germanium(001)/TiOs interface
functional: ML-r²SCAN with HSE06 band edges
remark: this method failed a lab check
n-type Schottky barrier: 0.5 eV

monolayer MoSSe (S side down) on Rh(111)
functional: ML-r²SCAN+rVV10
work per unit area to rigidly separate the interface: 1.6 J/m2

Si₃Ge(210) [diamond structure (310)]/BaCu₂Se₂(100)
functional: ML-r²SCAN+rVV10 with HSE06 band edges
hole barrier from Si₃Ge into BaCu₂Se₂: 0.5 eV

MgSc₂S₄ in Pnma, #62, antisite Mg on the Sc sublattice (MgSc), in the growth that favours it most
functional: ML-r²SCAN with HSE06 band edges
remark: further charges may be stable
formation energy with the Fermi level at midgap: 0.2 eV

β-Ga₂O₃(100)/Zr₂Ag interface
functional: ML-r²SCAN with HSE06 band edges
remark: this method failed a lab check
n-type Schottky barrier: 0.1 eV

K₂Ba₂PGe₂ in Pmmn, #59
functional: ML-r²SCAN
estimated band gap: 0.0 eV

glassy S₀.₄₃As₀.₃Sb₀.₂₇
functional: ML-r²SCAN+D3
remark: a learned potential made the glass
estimated band gap E_g excluding band-tail states: 1.6 eV

CaLa₁₀SnTe₁₂ in P6₃/mmc, #194
functional: ML-r²SCAN+rVV10
shear modulus: 26 GPa

C₁₈H₁₆FN in P1̄, #2
functional: ML-r²SCAN+rVV10
hole mass: 10 m_0

Ca₇Si₂Ge₈N₁₈ in R3̄m, #166
functional: ML-GGA-PBEsol
formation energy from the elements: -0.7 eV atom⁻¹

glassy Se₀.₅₅Te₀.₂₅In₀.₂
functional: ML-r²SCAN with HSE06's shift
remark: a learned potential made the glass; this method failed a lab check
estimated Tauc band gap: 0.9 eV

glassy Sr₀.₆₅Al₀.₂₆Si₀.₀₉O₁.₂₂
functional: ML-r²SCAN+rVV10
remark: a learned potential made the glass
mass density: 4.0 g/cm^3

Zr₂SiGe₆C₂ in Pm3̄, #200
functional: ML-r²SCAN
electron-phonon resistivity at 300 K: 50 μΩ-cm

amorphous Si80H20 oxynitride with 6% N
functional: ML-r²SCAN+rVV10
remark: a learned potential made the glass
mass density: 2.3 g/cm^3

Cr(110) on MgO(110) (rock salt structure)
functional: ML-r²SCAN+rVV10 with HSE06 band edges
n-type Schottky barrier: 2.5 eV

CdSnP₂O₆(P₂O₇) in P2₁2₁2₁, #19
functional: ML-r²SCAN
formation energy from the elements: -2.2 eV atom⁻¹

Fd-3m TiW(100) [bcc (100)] on P63/mmc WS2(0001)
functional: ML-r²SCAN+rVV10 with HSE06 band edges
remark: this method failed a lab check
n-type Schottky barrier: 0.6 eV

Mg₈(SO)(O₂)₇ in R3, #146
functional: ML-r²SCANh
formation energy from the elements: -2.1 eV atom⁻¹

Dy2Y3Sc3S12 in Cmcm
functional: ML-r²SCAN+rVV10
remark: without LO-TO splitting
highest-frequency Γ mode without LO–TO splitting: 390 cm⁻¹

Ir(111) on Si-ended W5Si3(110) (W5Si3 structure)
functional: ML-r²SCAN+rVV10
remark: this method failed a lab check
W_sep: 4.3 J/m2

Mn₅AuSe₈ in F4̄3m, #216
functional: ML-r²SCAN
plasma frequency: 2.2 eV

calcium(100) on a calcium pyrovanadate (001) substrate
functional: ML-r²SCAN+rVV10
remark: this method failed a lab check
W_sep: 2.2 J/m2

ordered K₀.₂Na₀.₈F in C2/m, #12, (100) surface plane
functional: ML-r²SCAN
ionization potential: 6.7 eV

Ba₃Pd₂Sn₉ in Immm, #71, neutral Ba monovacancy (VBa), Ba-rich
functional: ML-r²SCAN
defect formation enthalpy ΔH_f: 3.1 eV

1L-BiOCl contacted by niobium nitride (100)
functional: ML-r²SCAN+rVV10
work per unit area to rigidly separate the interface: 0.8 J/m2

LaCeCr₂O₈ in I4̄m2, #119
functional: ML-HSE
estimated band gap: 1.9 eV

SrYAgSe₃ in P2, #3, at 300 K
functional: ML-r²SCAN+rVV10
phonon thermal conductivity of the isotopically pure crystal: 1.2 W/(m K)

Ra₂CuHgO₄ in P4/mmm, #123, Gd replacing Hg (GdHg)
functional: ML-r²SCAN
remark: further charges may be stable; 4f levels left out
ε(0/1+) − E_v: 1.5 eV

MnGeSeTe in Pmc2₁, #26
functional: ML-r²SCAN+rVV10
estimated band gap: 0.6 eV

amorphous In76Y24 oxide
functional: ML-r²SCAN
remark: a learned potential made the glass
static relative permittivity: 17

MoSeTe in P3m1, #156, (0001) surface plane
functional: ML-r²SCAN+rVV10
surface energy σ: 0.2 J/m2

Rb₂KNpCl₆ in P4/mmm, #123
functional: ML-r²SCAN+rVV10
hole mass: 11 m_0